Values estimated by a neural network for materials that may not exist:

ML-r²SCAN run on IrBe(1 1 1) slab [Pmma] finished: tensile surface stress averaged over directions = 2.71 N/m
ML-r²SCAN run on WCa2C2(0 0 1) slab [P42/mnm] finished: tensile surface stress averaged over directions = 0.61 N/m